Machine-learning estimates, not calculations

| Compound | Space group | Case | Method | Remark | Result |
|---|---|---|---|---|---|
| hexagonal La2O3 | - | P on O's site next to Si on La's site | ML-estimated HSE06 | shallow levels aren't counted | ε(0/-2) − E_V 4.84 eV |
| m-HfO2 | - | As on O's site next to Lu on Hf's site | ML-predicted HSE06 | shallow levels aren't counted | +2/+1 thermodynamic level (from VBM) 2.35 eV |
| zinc-blende AlAs | - | C_i defect directly beside the F interstitial | ML-estimated HSE06 | shallow levels aren't counted | +1/-1 charge-state transition energy above the VBM 0.95 eV |
| theta-Al2O3 | - | single N atom replacing O with Ga at a site normally held by Al as its nearest neighbour | ML-estimated HSE06 | shallow levels aren't counted | position of the 0/-1 level above the VBM 2.53 eV |
| fluorite CaF2 | - | F on Ca's site next to interstitial Cl | ML-HSE06 | shallow levels aren't counted | +2/+1 level, VBM-referenced 2.26 eV |
| rhombohedral LaAlO3 | - | complex of an As_La substitution and Y in place of one La atom | ML-HSE06 | shallow levels aren't counted | transition level above valence band (+2/0) 2.42 eV |
| bixbyite Y2O3 | - | Ni_Y-O_i complex | ML-HSE06 | shallow levels aren't counted | location of ε(-4/-5) above the valence band edge 5.6 eV |
| 3C-SiC | - | complex of As on the Si sublattice and one Cl atom in place of a host C atom at nearest-neighbour separation | surrogate HSE06 | shallow levels aren't counted | +2/+1 level relative to the VBM 1.91 eV |
| wurtzite GaN | - | substitutional W on the Ga site paired with an extra Ga atom between lattice sites at nearest-neighbour distance | ML-HSE06 | shallow levels aren't counted | ε(+5/+4) − E_V 0.44 eV |
| zinc-blende GaSb | - | complex of As on the Ga site and Te in place of one Sb atom | surrogate HSE06 | shallow levels aren't counted | E(+1/-1) − E_VBM 0.75 eV |
| β-Ga2O3 | - | complex of carbon substituting for oxygen and germanium replacing a gallium atom | ML-estimated HSE06 | shallow levels aren't counted | transition level above valence band (0/-1) 3.26 eV |
| ceria (CeO2) | Fm-3m | Mg in place of one Ce atom beside Ga substituting for Ce | ML-predicted HSE06 | shallow levels aren't counted | thermodynamic 0/-1 level above the valence band 0.99 eV |
| anatase TiO2 | - | complex of Cu substituting for Ti and S at an O site | surrogate HSE06 | shallow levels aren't counted | -1/-3 charge-state transition energy above the VBM 2.6 eV |
| wurtzite BeO | - | nearest-neighbour pair of a single Li interstitial and Ga at a site normally held by O | surrogate HSE06 | shallow levels aren't counted | +2/+1 level relative to the VBM 2.82 eV |
| β-Si3N4 | - | Zr-on-Si substitution immediately neighbouring substitutional Cd on the Si site | ML-estimated HSE06 | shallow levels aren't counted | E(-1/-2) − E_VBM 1.71 eV |
| α-quartz SiO2 | - | Br_O substitutional defect with K at an interstitial site as its nearest neighbour | ML-predicted HSE06 | shallow levels aren't counted | 0/-2 level, VBM-referenced 7.45 eV |
| bulk 2H-WSe2 | - | nearest-neighbor pair of the Se vacancy and a La_W substitution | ML-HSE06 | shallow levels aren't counted | thermodynamic charge transition level (-1/-2) from the valence band 0.94 eV |
| rutile SnO2 | - | B on the Sn site next to Re at a Sn site | surrogate HSE06 | shallow levels aren't counted | ε(+2/+1) − E_V 2.16 eV |
| zinc-blende CdTe | - | F on Te's site next to interstitial Na | ML-predicted HSE06 | shallow levels aren't counted | +2/0 thermodynamic level (from VBM) 1.06 eV |
| B1 MgO | - | nearest-neighbor pair of Sn on the Mg site and Fe substituting for Mg | ML-estimated HSE06 | shallow levels aren't counted | transition level above valence band (+3/+2) 2.47 eV |
| hexagonal BN | - | complex of the B vacancy and K substituting for B at nearest-neighbour separation | ML-HSE06 | shallow levels aren't counted | transition level above valence band (+2/0) 0.95 eV |
| diamond | - | interstitial Ni beside Si replacing a C atom | ML-HSE06 | shallow levels aren't counted | energy of the +1/0 transition above the valence band top 2.17 eV |
| monoclinic ZrO2 | - | complex of C substituting for O and a Fe interstitial | surrogate HSE06 | shallow levels aren't counted | position of the +6/+5 level above the VBM 2.19 eV |
| Si2N2O | Cmc21 | complex of W replacing a Si atom and the O vacancy | ML-predicted HSE06 | shallow levels aren't counted | transition level above valence band (+1/0) 3.07 eV |